Estimated by a model fitted to DFT

With ML-predicted HSE06, we obtain for Fe on Al's site next to W on Al's site in wurtzite AlN a binding energy when E_F lies at mid-gap of 0.49 eV. Calculations on the first-neighbour pair formed by an extra H atom between lattice sites and Y on the Ga sublattice in zinc-blende GaAs with estimated HSE06 yield a binding energy (positive if they attract) (Y_Ga(0) + H_i(-1) → Y_Ga–H_i(-1)) of 0.36 eV. Calculations on diffusing H interstitials [-1] in zinc-blende ZnTe with surrogate r2SCAN yield a hopping barrier for long-range diffusion of 0.85 eV. With ML-HSE06, we obtain for S at a site normally held by N directly beside substitutional Re on the B site in h-BN (P63/mmc) a binding energy (positive if they attract) (Fermi level at the valence band's top) of -1.66 eV. With ML-predicted HSE06, we obtain for the Ba_Zr-Ca_Zr complex in m-ZrO2 (remark: shallow levels aren't counted) an energy of the +1/0 transition above the valence band top of 0.68 eV. Calculations on an extra Na atom between lattice sites as a nearest neighbour of Sr at a site normally held by Ga in beta-Ga2O3 (C2/m) with surrogate HSE06 yield a binding energy (positive if they attract) (Fermi level at the host's own trapped hole's level) of -0.02 eV. With ML-HSE06, we obtain for interstitial Na next to the Mg-on-Sn substitution in rutile SnO2 (P42/mnm) (remark: shallow levels aren't counted) a 0/-1 level, VBM-referenced of 0.76 eV. With surrogate HSE06, we obtain for the 1NN complex of the Na interstitial with one Na atom in place of a host La atom in hexagonal La2O3 (remark: shallow levels aren't counted) a transition level below conduction band (+1/-1) of 4.33 eV. Calculations on substitutional W on the In sublattice diffusing with a In vacancy carrying total charge 0 in bixbyite In2O3 with ML-predicted r2SCAN yield a long-range migration barrier of 3.3 eV. With ML-estimated HSE06, we obtain for a complex of the Li-on-In substitution and N substituting for P at nearest-neighbour separation in zinc-blende InP (remark: shallow levels aren't counted) a transition level above valence band (0/-1) of 0.19 eV. With estimated HSE06, we obtain for the Se_O-Ti_Zr complex in zircon-type ZrSiO4 (remark: shallow levels aren't counted) a +3/+2 level relative to the VBM of 0.39 eV. With ML-estimated HSE06, we obtain for the C_Ga-Cl_N pair in α-GaN a binding energy (positive if they attract) (Fermi level at mid-gap) of 0.35 eV. With surrogate HSE06, we obtain for Be on Ga's site next to Ta on Ga's site in zinc-blende GaP (remark: shallow levels aren't counted) a transition level below conduction band (+1/0) of 1.12 eV. Calculations on C occupying one O site directly beside Nb substituting for Y in cubic Y2O3 (Ia-3) with estimated HSE06 yield a pair binding energy at total charge -1 of 1.82 eV. Calculations on the Si_Hf-W_Hf pair in o-HfO2 (Pca21) with estimated HSE06 yield a binding energy (positive if they attract) (Si_Hf(+1) + W_Hf(+2) + h⁺ → Si_Hf–W_Hf(+4)) of 0.21 eV. With ML-estimated HSE06, we obtain for Pt on the Si site paired with a Fe interstitial in c-Si an energy released by the reaction Pt_Si(0) + Fe_i(0) → Pt_Si–Fe_i(0) of 0.99 eV. With ML-predicted HSE06, we obtain for a complex of one Ti atom in place of a host C atom and one Ga atom in place of a host Si atom at nearest-neighbour separation in 4H-SiC (P63mc) a binding energy (positive if they attract) (Fermi level at mid-gap) of 0.3 eV. With surrogate HSE06, we obtain for arsenic substituting for oxygen next to a Be_i interstitial in HfZrO4 (Pc) (an ordered alloy) a binding energy of the neutral pair of 2.19 eV. With ML-predicted HSE06, we obtain for substitutional scandium paired with interstitial vanadium in cubic diamond (C) (remark: shallow levels aren't counted) a (0/1-) charge transition level above the VBM of 4.67 eV. Calculations on a complex of Fe substituting for Al and S substituting for O in rhombohedral LaAlO3 with surrogate HSE06 (remark: shallow levels aren't counted) yield a location of ε(0/-1) above the valence band edge of 3.47 eV. Calculations on a H interstitial beside I replacing a Te atom in zinc-blende CdTe with ML-predicted HSE06 yield an energy lowering upon pairing, I_Te(+1) + H_i(-1) → I_Te–H_i(0) of 0.7 eV. With ML-estimated HSE06, we obtain for F on As's site next to Hf on Al's site in zinc-blende AlAs (F-43m) (remark: shallow levels aren't counted) a transition level above valence band (+1/-1) of 1.44 eV. Calculations on interstitial N beside a Co_i interstitial in MgO (Fm-3m) with ML-estimated HSE06 (remark: shallow levels aren't counted) yield a 0/-1 charge-state transition energy above the VBM of 5.91 eV. Calculations on interstitial O directly beside substitutional Sn on the Ti site in rutile TiO2 (P42/mnm) with surrogate HSE06 yield a stabilization energy of the pair in Sn_Ti(0) + O_i(+1) → Sn_Ti–O_i(+1) of -0.11 eV. With ML-predicted HSE06, we obtain for an extra F atom between lattice sites and F at an interstitial site side by side in 2H-WS2 a binding energy (Fermi level at the valence band's top) of -0.23 eV. Calculations on phosphorus on the oxygen site paired with a Te_O substitution in α-quartz SiO2 with ML-HSE06 (remark: shallow levels aren't counted) yield an energy of the +3/+2 transition above the valence band top of 0.55 eV. Calculations on the nearest-neighbour pair of Pt occupying one Ge site and the As_Ge substitutional defect in germanium with surrogate HSE06 (remark: shallow levels aren't counted) yield a +1/0 level, VBM-referenced of 0.24 eV. Calculations on Si on O's site next to interstitial Cu in bixbyite Sc2O3 with ML-predicted HSE06 (remark: shallow levels aren't counted) yield a ε(+1/0) − E_V of 3.26 eV. With ML-HSE06, we obtain for a nearest-neighbor pair of interstitial N and a K interstitial in Cu2O (Pn-3m) (remark: shallow levels aren't counted) a transition level above valence band (+1/0) of 0.44 eV. Calculations on the interstitial W atom in the +4 charge state in SnO (P4/nmm) (tetragonal) with ML-predicted HSE06 yield a migration barrier of 1.35 eV. With ML-r2SCAN, we obtain for the interstitial S atom carrying total charge -2 in CaF2 (fluorite-type) a migration barrier of 1.04 eV. With ML-predicted r2SCAN, we obtain for vacancy-mediated Ti_Zn (V_Zn partner) in charge state -1 in wurtzite ZnO a migration barrier of 1.36 eV.